Estimates, from a fitted model

Table. ML-estimated highest phonon frequency [wavenumbers].
Cu2Nb2Co2O9 | 800
MnSnH24C6O12N6 | 3270
Gd2MoS5 | 412
Pr(OsP)2 | 414
CoBiAs6O18 | 988
RbReAuF11 | 761
CoGeAs (P4/nmm) | 306
H3ClO4 | 2847
AlN0.83Sb0.17 | 774
Zn1.63Sn0.37N2 | 716
CrSeBr | 294
Na3VO4 | 860
Ir0.14Cr0.86O2 | 761
DyZnO3 (Pnma) | 642
In16.31Bi9.69S38 | 349
CsTl0.27In0.63Cl3 | 307
NaCu3Nb4O12 | 840
Si0.15Ge0.85O2 | 1042
Mn0.01Mo0.99Te2 | 287
Lu2CeFeP3O9 | 1043
O4HoTi2 | 658
Pb0.75Sn0.25 | 83.8
LiTe2 | 238
TiSbCl | 321